# Values estimated by a neural network

[ML-r²SCAN] layered perovskite LiLaTiO4: average electron effective mass = 0.91 m_e
[ML-r²SCAN] TaRh5 (space group Cmmm): plasma frequency = 5.27 eV
[ML-r²SCAN+rVV10 with HSE06 band edges] hexagonal Ta2GaC(0001) contact on orthorhombic scandium aluminate (001), coincidence cell 4 (remark: this method failed a lab check): Φ_Bn = 2.08 eV
[ML-r²SCAN+rVV10] BaMnTe2 (space group Pnma), (210) surface: valence band maximum below the vacuum level = 4.71 eV
[ML-r²SCAN] LaPrCuO4 (space group Pc), (100) face, from the bulk band edges (remark: 4f levels left out): valence band maximum below the vacuum level = 4.95 eV
[ML-r²SCAN] Er3PCSe (space group P4/m): formation energy from the elements = -1.51 eV atom⁻¹
[ML-revTPSS] Y3Hf9SiGe (space group Cmmm): modulus of rigidity (G) = 50 GPa
[ML-r²SCAN] amorphous Al54Si32Mo8Zr6 oxide (remark: a learned potential made the glass): dielectric constant κ (static) = 7.49
[ML-r²SCAN] amorphous 88.3SiO2·8.9Y2O3·2.8Al2O3 (remark: a learned potential made the glass): formation energy = -3.05 eV atom⁻¹
[ML-r²SCAN] Mn4Ge3 (space group I222): formation energy from the elements = -0.10 eV atom⁻¹
[ML-HSE06] KTaN2 (space group I-42d), point defect W_Ta (remark: further charges may be stable): trap level E_t − E_v (0/-) = 3.27 eV
[ML-r²SCAN+rVV10 with HSE06 band edges] tetragonal Bi2OS2(001) on a rhombohedral Sb2TeSe2(0001) substrate: valence band offset E_v(Bi2OS2) − E_v(Sb2TeSe2) = -0.37 eV
[ML-r²SCAN] NiIn4 (space group Im-3m): bulk elastic modulus = 64 GPa
[ML-r²SCAN+U+rVV10] TiPdO4 (space group C2/m), T/K = 300: isotopically pure lattice thermal conductivity = 23.0 W/(m·K)
[ML-r²SCAN] lanthanum disilicate (space group Pnma) (remark: without LO-TO splitting): ω_max(Γ) = 1049 cm^-1
[ML-r²SCAN] Sr3Sn5 (space group P4/mmm): predicted band gap E_g = 0.00 eV